ML estimates for possibly hypothetical materials.

ML-r²SCAN run on tetragonal Hf₅C₄H in I4/m finished: resistivity ρ at 300 K = 17.0 uOhm cm
ML-r²SCAN run on hexagonal LaCoRuAu in P6̄m2 finished: resistivity ρ at 300 K = 43.1 uOhm cm
ML-r²SCAN run on Er2ReH in I-4m2 finished: resistivity ρ at 300 K = 51 uOhm cm
ML-r²SCAN run on tetragonal Sc₂CdGe₂ in P4/mbm finished: resistivity ρ at 300 K = 38.2 uOhm cm
ML-r²SCAN run on Mn5Ge3 in I4/mcm finished: resistivity ρ at 300 K = 78 uOhm cm
ML-GGA-PBEsol run on orthorhombic KAs₃Rh₂ in Cmcm finished: resistivity ρ at 300 K = 64 uOhm cm
ML-r²SCAN run on Sr8La2Al7CuPd3 in P-4m2 finished: resistivity ρ at 300 K = 96 uOhm cm
ML-r²SCAN run on hexagonal Zn₈SiAu₁₄ in P6₃/mcm finished: resistivity ρ at 300 K = 19.3 uOhm cm
ML-GGA-PBEsol run on Ti2V2Rh in I4/mmm finished: resistivity ρ at 300 K = 31.2 uOhm cm
ML-PBEsol + spin-orbit coupling run on trigonal HfRhIrAl in P321 finished: resistivity ρ at 300 K = 29.6 uOhm cm
ML-r²SCAN run on tetragonal Hf₂OsSi₂ in P4/mbm finished: resistivity ρ at 300 K = 48 uOhm cm
ML-GGA-PBEsol run on cubic Ta₃ZrN₄ in Pm3̄m finished: resistivity ρ at 300 K = 16.3 uOhm cm
ML-r²SCAN run on trigonal LaGeBi₃P₂ in P3m1 finished: resistivity ρ at 300 K = 77 uOhm cm
ML-r²SCAN run on SiNb2O5 in C2/m finished: resistivity ρ at 300 K = 70 uOhm cm
ML-GGA-PBEsol run on cubic Sc₃TaN₄ in Pm3̄m finished: resistivity ρ at 300 K = 15.1 uOhm cm
ML-r²SCAN run on orthorhombic Hf₁₈Mg₂In₃Sn in Pmmn finished: resistivity ρ at 300 K = 82 uOhm cm
ML-r²SCAN run on tetragonal GeTiAs₂ in P4/mmm finished: resistivity ρ at 300 K = 22.5 uOhm cm
ML-r²SCAN run on triclinic CaYCu₁₂Ru₁₂ in P1̄ finished: resistivity ρ at 300 K = 50 uOhm cm
ML-PBEsol + spin-orbit coupling run on orthorhombic PtW in Amm2 finished: resistivity ρ at 300 K = 28.1 uOhm cm
ML-r²SCAN run on hexagonal Ni₂SnSb in P6₃/mmc finished: resistivity ρ at 300 K = 9.0 uOhm cm
ML-r²SCAN run on NbPd9Sn2 in P4/mmm finished: resistivity ρ at 300 K = 38.7 uOhm cm
ML-r²SCAN run on tetragonal Cr₂ReB₂ in P4/mbm finished: resistivity ρ at 300 K = 35.8 uOhm cm
ML-r²SCAN run on tetragonal Mg₂Zn in P4/mmm finished: resistivity ρ at 300 K = 6.5 uOhm cm
ML-r²SCAN run on tetragonal MgZr₂Mn in P4/mmm finished: resistivity ρ at 300 K = 46.0 uOhm cm
ML-r²SCAN run on AlZnGe in Fmm2 finished: resistivity ρ at 300 K = 8.9 uOhm cm
ML-r²SCAN run on orthorhombic Ti₂Si₃ in Pmmn finished: resistivity ρ at 300 K = 25.5 uOhm cm
ML-PBEsol + spin-orbit coupling run on orthorhombic ScUAg₂As₄ in Amm2 finished: resistivity ρ at 300 K = 51 uOhm cm
ML-GGA-PBEsol run on orthorhombic Ca₇Ni₁₃Ir₃Pb₁₄ in Pbca finished: resistivity ρ at 300 K = 76 uOhm cm
ML-PBEsol + spin-orbit coupling run on monoclinic ThTe in P2₁/m finished: resistivity ρ at 300 K = 45.6 uOhm cm
ML-r²SCAN run on ScTi2SeB8 in Fmmm finished: resistivity ρ at 300 K = 14.8 uOhm cm
ML-r²SCAN run on orthorhombic Pd₅Zn in Cmcm finished: resistivity ρ at 300 K = 13.4 uOhm cm
ML-GGA-PBEsol run on monoclinic SrZnNi₂H₆ in Cm finished: resistivity ρ at 300 K = 20.8 uOhm cm